These calculated values have been blurred a little, so none is exact

Task: estimate the approximate HSE06 result for the Cᵢ–Sn_Si complex in diamond cubic Si.
Answer: pair binding energy (Fermi level at the valence band maximum, energy released on pairing) 0.62 eV

Task: estimate the approximate HSE06 result for the Zr_Hf–F_O complex in monoclinic HfO₂.
Answer: pair binding energy (F_O× + Zr_Hf′ -> (F_O–Zr_Hf)′, energy released on pairing) 0.08 eV

Q: What does approximate HSE06 give for the Y_Zr–N_O complex in monoclinic ZrHfO₄ in Pc (ordered alloy structure) (remark: the host may rearrange around N_O–Y_Zr(+6); N_O–Y_Zr(+6) may not be converged; the host may rearrange around N_O(+7); N_O(+7) may not be converged; the host may rearrange around Y_Zr(+1))?
A: The pair binding energy (Fermi level at the host's own trapped hole's level, energy released on pairing) is 0.86 eV.

Task: estimate the approximate HSE06 result for the Hᵢ–Y_Sn complex in α-SnO in P4/nmm.
Answer: pair binding energy (Fermi level at the conduction band minimum, energy released on pairing) 1.77 eV

Task: estimate the approximate HSE06 result for the Y_Ge–Al_Ge complex in hexagonal GeO₂ (remark: Al_Ge–Y_Ge can rearrange into a lower defect; the host may rearrange around Al_Ge–Y_Ge(+2); Y_Ge can rearrange into a lower defect; the host may rearrange around Y_Ge(+2); a lower state of Y_Ge(+2) may be missing).
Answer: pair binding energy (Al_Ge× + Y_Ge•• -> (Al_Ge–Y_Ge)••, energy released on pairing) 0.63 eV

Task: estimate the approximate HSE06 result for the V_B–N_B complex in h-BN in P6₃/mmc (remark: the host may rearrange around N_B–v_B(-3); N_B–v_B(-3) may not be converged; v_B(-3) may not be converged; v_B can rearrange into a lower defect).
Answer: pair binding energy (N_B× + V_B′′′ -> (N_B–V_B)′′′, energy released on pairing) 1.39 eV

Q: What does approximate HSE06 give for the Sr_Zr–Al_Zr complex in m-ZrO₂ (remark: the host may rearrange around Al_Zr–Sr_Zr(0); the host may rearrange around Al_Zr(+1); the host may rearrange around Sr_Zr(+2))?
A: The pair binding energy (Fermi level at the host's own trapped hole's level, energy released on pairing) is 1.02 eV.

Q: What does approximate HSE06 give for the B_Ge–B_Ge complex in zinc-blende SiGe (ordered alloy structure)?
A: The pair binding energy (Fermi level at the conduction band minimum, energy released on pairing) is -0.36 eV.

Q: What does approximate HSE06 give for the Si_Ge–Ga_Ge complex in diamond-cubic Ge in Fd3̄m?
A: The pair binding energy (Fermi level in the middle of the gap, energy released on pairing) is 0.13 eV.

Task: estimate the approximate HSE06 result for the Hᵢ–Li_Ga complex in monoclinic Ga₂O₃ (remark: the host may rearrange around Li_Ga–H_i(+2)).
Answer: pair binding energy (Li_Ga• + Hᵢ• -> (Li_Ga–Hᵢ)••, energy released on pairing) 0.22 eV

Q: What does approximate HSE06 give for the Fᵢ–Cd_Ga complex in wurtzite GaN in P6₃mc (remark: Cd_Ga–F_i can rearrange into a lower defect; F_i can rearrange into a lower defect)?
A: The pair binding energy (Cd_Ga′ + Fᵢ× -> (Cd_Ga–Fᵢ)′, energy released on pairing) is -0.16 eV.

Task: estimate the approximate HSE06 result for the Si_As–C_As complex in cubic BAs in F4̄3m.
Answer: pair binding energy (neutral pair from neutral constituents, energy released on pairing) -0.15 eV

Q: What does approximate HSE06 give for Ga on Zn's site next to S on O's site in wurtzite ZnO in P63mc (remark: the host may rearrange around S_O(+2))?
A: The pair binding energy (Fermi level at the valence band maximum, energy released on pairing) is -0.68 eV.

Q: What does approximate HSE06 give for the B_Si–Al_Si complex in 4H-SiC in P6₃mc?
A: The pair binding energy (Al_Si× + B_Si× -> (Al_Si–B_Si)×, energy released on pairing) is 0.32 eV.

Q: What does approximate HSE06 give for the As_Te–As_Te complex in zinc-blende CdTe in F4̄3m (remark: a lower state of As_Te–As_Te(-1) may be missing)?
A: The pair binding energy (As_Te′ + As_Te× -> (As_Te–As_Te)′, energy released on pairing) is -0.03 eV.

Q: What does approximate HSE06 give for the V_W–C_S complex in 2H-WS₂ in P6₃/mmc?
A: The pair binding energy (C_S′ + V_W′ -> (C_S–V_W)′′, energy released on pairing) is 0.57 eV.

Q: What does approximate HSE06 give for the Zr_Sc–N_O complex in cubic Sc₂O₃ (remark: N_O–Zr_Sc(+5) has rearranged away from the named sites; N_O–Zr_Sc(+5) may not be converged)?
A: The pair binding energy (N_O•••• + Zr_Sc• -> (N_O–Zr_Sc)•••••, energy released on pairing) is -1.39 eV.

Task: estimate the approximate HSE06 result for Be on In's site next to P on In's site in zinc-blende InP in F-43m.
Answer: pair binding energy (Fermi level at the conduction band minimum, energy released on pairing) 0.34 eV

Task: estimate the approximate HSE06 result for the V_Al–Ga_Al complex in corundum (Al₂O₃) (remark: Ga_Al–v_Al can rearrange into a lower defect; v_Al can rearrange into a lower defect).
Answer: pair binding energy (Ga_Al× + V_Al′′ -> (Ga_Al–V_Al)′′, energy released on pairing) 0.37 eV

Q: What does approximate HSE06 give for a vacancy of Mg next to a vacancy of O in MgO in Fm-3m?
A: The pair binding energy (Fermi level at the conduction band minimum, energy released on pairing) is 0.26 eV.

Task: estimate the approximate HSE06 result for S on As's site next to Te on As's site in zinc-blende GaAs in F-43m.
Answer: pair binding energy (S_As• + Te_As• -> (S_As–Te_As)••, energy released on pairing) -0.26 eV

Q: What does approximate HSE06 give for the Al_Si–Al_Si complex in zircon-type HfSiO₄ (remark: the host may rearrange around Al_Si–Al_Si(+1))?
A: The pair binding energy (Al_Si× + Al_Si• -> (Al_Si–Al_Si)•, energy released on pairing) is 1.51 eV.

Task: estimate the approximate HSE06 result for the O_C–Al_C complex in diamond (C).
Answer: pair binding energy (Al_C′ + O_C• -> (Al_C–O_C)×, energy released on pairing) 4.29 eV

Task: estimate the approximate HSE06 result for the Y_Zr–Al_Si complex in zircon (ZrSiO₄).
Answer: pair binding energy (Al_Si× + Y_Zr× -> (Al_Si–Y_Zr)×, energy released on pairing) 0.21 eV

Task: estimate the approximate HSE06 result for the Mg_In–Mg_In complex in bixbyite In₂O₃ in Ia3̄.
Answer: pair binding energy (Mg_In× + Mg_In× -> (Mg_In–Mg_In)×, energy released on pairing) 1.71 eV

Task: estimate the approximate HSE06 result for the V_La–Sr_La complex in rhombohedral AlLaO₃ in R3̄c (remark: Sr_La–v_La(-2) has rearranged away from the named sites; the host may rearrange around Sr_La–v_La(-2)).
Answer: pair binding energy (Sr_La′ + V_La′ -> (Sr_La–V_La)′′, energy released on pairing) -0.12 eV

Q: What does approximate HSE06 give for a vacancy of Sb next to interstitial H in zinc-blende GaSb in F-43m (remark: v_Sb–H_i can rearrange into a lower defect; v_Sb can rearrange into a lower defect)?
A: The pair binding energy (neutral pair from neutral constituents, energy released on pairing) is 1.99 eV.